| crystal | symmetry | case | functional | r2SCAN-BTE orientationally averaged lattice thermal conductivity at 300 K in the isotopically pure limit [W/m·K] |
|---|---|---|---|---|
| Cs2O | No. 87 | temperature: 300 | ML-r2SCAN | 0.77 |